Properties predicted by machine learning for possibly hypothetical materials (not first-principles results).

| formula | space group | case | functional | result |
|---|---|---|---|---|
| zirconium aluminum carbide Zr2AlC | No. 194 | (0001) facet | ML-RPBE | DFT (RPBE) adsorption energy for H* -1.33 eV |
| Co2CuRu2Ga | P4/mmm | (103) surface | ML-RPBE | DFT (RPBE) adsorption energy for N* -0.55 eV |